Properties predicted by machine learning for known or invented materials (not simulated directly).

With ML-r²SCAN, we obtain for Ba2Ag4Zn3Al [#115] a spin-orbit-corrected cohesive energy E_coh of 2.58 eV atom⁻¹.

With ML-r²SCAN, we obtain for Nb2TiSn [Pn-3m] a spin-orbit-corrected cohesive energy E_coh of 5.36 eV atom⁻¹.

Calculations on Ac4PbO7 [#12] with ML-r²SCAN yield a spin-orbit-corrected cohesive energy E_coh of 6.13 eV atom⁻¹.

Calculations on NaAuF4 [#15] with ML-r²SCAN+rVV10 yield a spin-orbit-corrected cohesive energy E_coh of 3.36 eV atom⁻¹.

With ML-r²SCAN+rVV10, we obtain for AuTa2F12 [#2] a spin-orbit-corrected cohesive energy E_coh of 4.93 eV atom⁻¹.

With ML-r²SCAN, we obtain for Sr12Mn9Al12Ag4Au5 [#115] a spin-orbit-corrected cohesive energy E_coh of 3.29 eV atom⁻¹.

With ML-r²SCAN, we obtain for Ba2Rh4PSb3 [P-4m2] a spin-orbit-corrected cohesive energy E_coh of 4.41 eV atom⁻¹.

With ML-r²SCAN, we obtain for Pd5Fe2In [#26] a spin-orbit-corrected cohesive energy E_coh of 4.31 eV atom⁻¹.